Output of a DFT surrogate for real and hypothetical materials.

With ML-RPBE, we obtain for a (112)-oriented surface of Al3MgONSe3 (No. 11) a H adsorption energy (RPBE) of -0.42 eV. With ML-r²SCAN with HSE06's shift, we obtain for amorphous Si19Ge10Te71 (remark: a learned potential made the glass; this method failed a lab check) a predicted optical band gap (Tauc) of 0.82 eV. Calculations on palladium diffusing interstitially in Mn3PdN (No. 221) (path: the easiest) with ML-r²SCAN on a learned potential's paths yield an E_m of 0.54 eV. With ML-r²SCAN+rVV10 with HSE06 band edges, we obtain for Al3Sc(111) on Sr-ended SrHfO3(101) (orthorhombic perovskite structure) a Schottky barrier Φ_n of 1.65 eV. Calculations on AuIr3 (No. 12) with ML-r²SCAN yield a bulk elastic modulus of 289 GPa. Calculations on a (12-32)-oriented surface of Th4Ta2Cr4C7 (No. 166) with ML-r²SCAN yield a vacuum work function of 3.16 eV. With an ML model of a dielectric-dependent hybrid+SOC, we obtain for the LaGaxSc1−xO3 (x = 0.75)/SrxCa1−xZrO3 (x = 0.5) interface on SrTiO3(001) (remark: this method failed a lab check) a barrier height for holes going from LaGa0.75Sc0.25O3 to Sr0.5Ca0.5ZrO3 of 0.42 eV. Calculations on a (112)-oriented surface of HfTi2Sn (No. 131) with ML-GGA-PBEsol yield an E_surf of 1.76 J/m^2. With ML-r²SCAN+rVV10, we obtain for the (210) surface of Ga3AlSb4 (P-43m) (from the bulk band edges) an ionisation energy of 4.60 eV. Calculations on Pb3PuO8 (No. 166) with ML-r²SCAN yield a valence-band hole effective mass of 3.4 m₀. With ML-HSE, we obtain for MgZnSi2N4 (No. 7) a predicted bandgap of 5.13 eV. With ML-HSE, we obtain for a (01-15)-oriented surface of TcCuO2 (No. 166) (from the bulk band edges) an ionisation energy of 5.26 eV. With ML-r²SCAN, we obtain for Sr2Ta2S7 (No. 4) an electron effective mass m* of 0.98 m₀. Calculations on Pb2LaTaO6 (No. 146) with ML-r²SCAN+U yield a G-modulus of 26.2 GPa. With ML-r²SCAN, we obtain for a (10-11)-oriented surface of YSn2 (No. 191) a vacuum work function of 4.06 eV. Calculations on Hf3Te4 (No. 12) with ML-r²SCAN yield a predicted bandgap of 0.00 eV.